Estimated by a model fitted to DFT

{"compound": "hexagonal GaN", "system": "Cu interstitial beside a C atom occupying a N site", "method": "ML-HSE06", "binding energy of the +1 complex [eV]": 1.3}
{"compound": "monoclinic HfO2", "system": "O vacancy beside substitutional N on the O sublattice", "method": "estimated HSE06", "binding energy (positive if they attract) (between neutral defects) [eV]": 2.88}